At the ML-r2SCAN+rVV10 with HSE06 band edges level, ErSb(100) on a Cu2ZnSnSe4(100) substrate (remark: this method failed a lab check; 4f levels left out) shows a Schottky barrier to the conduction band of 0.10 eV.
According to ML-r2SCAN+rVV10 with HSE06 band edges, ScB2(0001) on a MgPdF6(0001) substrate (remark: this method failed a lab check) has a Schottky barrier to the conduction band of 0.80 eV.
According to ML-r2SCAN+rVV10 with HSE06 band edges, ScB2(10-11) on a MgNb2O6(110) substrate (remark: this method failed a lab check) has a Schottky barrier to the conduction band of 0.82 eV.
According to ML-r2SCAN+rVV10 with HSE06 band edges, YB2(11-20) on a Ba3SiO5(110) substrate (remark: this method failed a lab check) has a Schottky barrier to the conduction band of 1.56 eV.
At the ML-r2SCAN+rVV10 with HSE06 band edges level, PrPt2(100) on a Cs2SnCl6(111) substrate (remark: this method failed a lab check; 4f levels left out) shows a Schottky barrier to the conduction band of 0.00 eV.
At the ML-r2SCAN+rVV10 with HSE06 band edges level, TiIr3(110) on a ZnF2(100) substrate (remark: this method failed a lab check) shows a Schottky barrier to the conduction band of 1.70 eV.
According to ML-r2SCAN+rVV10 with HSE06 band edges, MoP(10-11) on a TlSbTe2(10-14) substrate, lattice match 3 (remark: this method failed a lab check) has a Schottky barrier to the conduction band of -0.05 eV.
At the ML-r2SCAN+rVV10 with HSE06 band edges level, NbTe4(110) on a NiO(100) substrate (remark: this method failed a lab check) shows a Schottky barrier to the conduction band of 2.87 eV.
According to ML-r2SCAN+rVV10 with HSE06 band edges, Ag(111) on a CaMnO3(001) substrate (remark: this method failed a lab check) has a Schottky barrier to the conduction band of 0.11 eV.
According to ML-r2SCAN+rVV10 with HSE06 band edges, V3Sb(111) on a MgGeP2(110) substrate (remark: this method failed a lab check) has a Schottky barrier to the conduction band of 0.88 eV.
According to ML-r2SCAN+rVV10 with HSE06 band edges, Pd(100) on a GeSb2Te4(0001) substrate (remark: this method failed a lab check) has a Schottky barrier to the conduction band of 0.16 eV.
According to ML-r2SCAN+rVV10 with HSE06 band edges, PtSe2(0001) on a HfPdSn(100) substrate (remark: this method failed a lab check) has a Schottky barrier to the conduction band of 0.16 eV.
According to ML-r2SCAN+rVV10 with HSE06 band edges, Sn(110) on a BeTe(110) substrate (remark: this method failed a lab check) has a Schottky barrier to the conduction band of 1.62 eV.
According to ML-r2SCAN+rVV10 with HSE06 band edges, TaNi3(010) on a CeO2(111) substrate (remark: this method failed a lab check) has a Schottky barrier to the conduction band of 0.73 eV.
According to ML-r2SCAN+rVV10 with HSE06 band edges, Nb2AlC(0001) on a ZrSiO4(100) substrate (remark: this method failed a lab check) has a Schottky barrier to the conduction band of 1.57 eV.
According to ML-r2SCAN+rVV10 with HSE06 band edges, CuAl(10-1) on a rhombohedral GeTe(11-20) substrate (remark: this method failed a lab check) has a Schottky barrier to the conduction band of 0.55 eV.